Surrogate-model predictions

ML-HSE06 hybrid DFT gives P on W's site next to Te on Se's site in 2H-WSe2 (P63/mmc) an Eb for Fermi level at the conduction band minimum (positive = bound) of 0.14 eV.
estimated HSE06 hybrid DFT gives Cu on Sn's site next to a vacancy of Sn in alpha-SnO (P4/nmm) an Eb for neutral pair from neutral constituents (positive = bound) of 1.02 eV.
ML-HSE06 hybrid DFT predicts that Se on S's site next to Sn on Zn's site in zinc-blende ZnS (F-43m) (remark: shallow levels aren't counted) has a (0/-2) CTL above the VBM of 3.35 eV.
estimated HSE06 hybrid DFT predicts that the complex formed by Se substituting for O and N substituting for O in hafnium oxide (Pca21, orthorhombic) has an Eb for Fermi level at the conduction band minimum (positive = bound) of 0 eV.
ML-HSE06 hybrid DFT predicts that V_Si-mediated Ni_Si diffusion in 4H-silicon carbide (q=-2) has a migration barrier of 3.51 eV.
estimated r2SCAN meta-GGA predicts that As migration by the vacancy mechanism in BeO (P63mc) (wurtzite, on O's site, paired with a vacancy of O, charge +1) has a migration barrier of 3.18 eV.
ML-HSE06 hybrid DFT gives Al on Zn's site next to Ba on Zn's site in wurtzite ZnO (P63mc) an Eb for neutral pair from neutral constituents (positive = bound) of 0.14 eV.
ML-estimated HSE06 hybrid DFT gives the complex formed by P substituting for Si and B substituting for Zr in zircon-type ZrSiO4 an Eb for Fermi level at the valence band maximum (positive = bound) of -0.1 eV.
ML-predicted HSE06 hybrid DFT predicts that migration of the Ti interstitial in bixbyite yttrium oxide (q=+3) has a migration barrier of 1.9 eV.
ML-estimated HSE06 hybrid DFT gives the complex formed by a Li interstitial defect and Cl substituting for O in baddeleyite (zirconia) (remark: shallow levels aren't counted) a (+2/+1) CTL above the VBM of 4.66 eV.
ML-estimated HSE06 hybrid DFT gives Fe on Al's site next to Ta on Al's site in wurtzite AlN (P63mc) an Eb for Fe_Al′ + Ta_Al^• -> (Fe_Al–Ta_Al)^× (positive = bound) of 1.1 eV.
ML-HSE06 hybrid DFT predicts that the complex formed by a vanadium interstitial defect and a K interstitial defect in diamond cubic silicon (Fd-3m, cubic) has an Eb for K_i^• + vanadium_i^× -> (K_i–vanadium_i)^• (positive = bound) of 0.37 eV.
estimated HSE06 hybrid DFT gives the complex formed by N substituting for O and Al substituting for Ga in β-gallium oxide (C2/m, monoclinic) (remark: shallow levels aren't counted) a (+2/+1) CTL above the VBM of 1.05 eV.
ML-predicted HSE06 hybrid DFT gives the complex formed by Re substituting for Hf and Ga substituting for Zr in HZO (Pc, monoclinic) (ordered alloy) an Eb for Ga_Zr′ + Re_Hf′′′ -> (Ga_Zr–Re_Hf)′′′′ (positive = bound) of -0.16 eV.
ML-estimated HSE06 hybrid DFT gives the complex formed by a Be interstitial defect and Nb substituting for Sn in tetragonal rutile tin dioxide an Eb for Nb_Sn^• + Be_i^•• + 2 e⁻ -> (Nb_Sn–Be_i)^• (positive = bound) of -0.39 eV.
ML-estimated HSE06 hybrid DFT predicts that Mg on In's site next to Se on O's site in bixbyite In2O3 (Ia-3) has an Eb for neutral pair from neutral constituents (positive = bound) of 1.11 eV.
ML-predicted r2SCAN meta-GGA predicts that migration of the Zr interstitial in rhombohedral lithium tantalate (q=+4) has a migration barrier of 3.48 eV.
ML-estimated HSE06 hybrid DFT gives the complex formed by a Li interstitial defect and a B-site vacancy in zinc blende boron nitride (remark: shallow levels aren't counted) a (-1/-2) CTL above the VBM of 2.59 eV.
ML-HSE06 hybrid DFT gives Re on Si's site next to interstitial Cu in α-quartz SiO2 (P3221) an Eb for Re_Si′ + Cu_i^• -> (Re_Si–Cu_i)^× (positive = bound) of 2.54 eV.
surrogate HSE06 hybrid DFT gives the complex formed by a Cu interstitial defect and I substituting for O in alpha-alumina (R-3c, rhombohedral) (remark: shallow levels aren't counted) a (+2/0) CTL above the VBM of 6.53 eV.
ML-predicted HSE06 hybrid DFT gives the complex formed by Sc substituting for Ga and Cl substituting for N in wurtzite gallium nitride (remark: shallow levels aren't counted) a (+2/0) CTL above the VBM of 3.01 eV.
surrogate r2SCAN meta-GGA gives Cd migration by the interstitial mechanism in ZnTe (F-43m) (zinc-blende, charge +2) a migration barrier of 0.54 eV.
ML-estimated r2SCAN meta-GGA gives Fe migration by the vacancy mechanism in Sc2O3 (Ia-3) (bixbyite, on Sc's site, paired with a vacancy of Sc, charge -3) a migration barrier of 2.28 eV.
ML-HSE06 hybrid DFT predicts that the complex formed by a native O interstitial and Cl substituting for O in tetragonal strontium titanate (I4/mcm, tetragonal) has an Eb for Cl_O^• + O_i^•• -> (Cl_O–O_i)^••• (positive = bound) of -0.04 eV.